Estimates for ideal, clean interfaces

cubic PbTiO3(110) covered by CuGaSe2(101) by ML-predicted r²SCAN+rVV10 -> work of separation per unit area 0.73 J/m2
YMg(110) covered by Na(110) by ML-predicted r²SCAN+rVV10 -> work of separation per unit area 0.83 J/m2
KErTe2(11-20) covered by NbAs(101) by ML-predicted r²SCAN+rVV10 (remark: this method failed a lab check: work of separation) -> work of separation per unit area 1.25 J/m2
Ba2PbO4(112) covered by TaN(10-10) (P-6m2) by ML-predicted r²SCAN+rVV10 (remark: this method failed a lab check: work of separation) -> work of separation per unit area 1.88 J/m2
ZrRh3(100) covered by bcc W(110) by ML-predicted r²SCAN+rVV10 -> work of separation per unit area 5.58 J/m2
Ag3Sn(100) covered by CoGa(111) by ML-predicted r²SCAN+rVV10 -> work of separation per unit area 2.54 J/m2
SiS2(110) covered by hexagonal CuAlO2(10-10) by ML-predicted r²SCAN+rVV10 -> work of separation per unit area 0.29 J/m2
GaSe(0001) (P63/mmc) covered by Pt3Si(11-1) by ML-predicted r²SCAN+rVV10 (remark: this method failed a lab check: work of separation) -> work of separation per unit area 0.77 J/m2
ZrSe3(001) covered by HoHg(110) by ML-predicted r²SCAN+rVV10 (remark: this method failed a lab check: work of separation) -> work of separation per unit area 1.99 J/m2
ZrSi2(021) covered by Ir3Si(110) by ML-predicted r²SCAN+rVV10 -> work of separation per unit area 5.03 J/m2
Si(110) covered by ZrB12(110) by ML-predicted r²SCAN+rVV10 (remark: this method failed a lab check: work of separation) -> work of separation per unit area 3.86 J/m2
CdBr2(0001) covered by TlErS2(0001) by ML-predicted r²SCAN+rVV10 -> work of separation per unit area 0.18 J/m2
Th(111) covered by Ti5Al2C3(0001) by ML-predicted r²SCAN+rVV10 -> work of separation per unit area 2.93 J/m2
WS2(0001) covered by CuInS2(101) by ML-predicted r²SCAN+rVV10 -> work of separation per unit area 0.26 J/m2
Fd-3m TiW(100) [bcc (100)] on Pnma NiSi(001) by ML-predicted r²SCAN+rVV10 -> work of separation per unit area 4.39 J/m2
Fm-3m HfC(100) on P-3m1 NiTe2(0001) by ML-predicted r²SCAN+rVV10 -> work of separation per unit area 0.95 J/m2
Ca(001) in contact with BaF2(110) (fluorite structure) by ML-predicted r²SCAN+rVV10 (remark: this method failed a lab check: a work of adhesion's change between two substrates) -> interface separation energy 0.61 J/m2
GaSb(110) covered by CuSe2(101) by ML-predicted r²SCAN+rVV10 (remark: this method failed a lab check: work of separation) -> work of separation per unit area 0.7 J/m2
InGaP2(100) [zincblende (110)] covered by AuZn(100) by ML-predicted r²SCAN+rVV10 (remark: this method failed a lab check: work of separation) -> work of separation per unit area 1.48 J/m2
K3As(0001) covered by FeNi3(111) by ML-predicted r²SCAN+rVV10 (remark: this method failed a lab check: work of separation) -> work of separation per unit area 0.8 J/m2
Th(111) covered by Ti2Se(110) by ML-predicted r²SCAN+rVV10 -> work of separation per unit area 2.53 J/m2
La(001) in contact with ZnF2(110) (rutile structure) by ML-predicted r²SCAN+rVV10 (remark: this method failed a lab check: a work of adhesion's change between two substrates) -> interface separation energy 2.3 J/m2
ZrS3(001) covered by CsCuO(010) by ML-predicted r²SCAN+rVV10 -> work of separation per unit area 0.38 J/m2
V2GaC(10-10) covered by Th(110) by ML-predicted r²SCAN+rVV10 -> work of separation per unit area 2.54 J/m2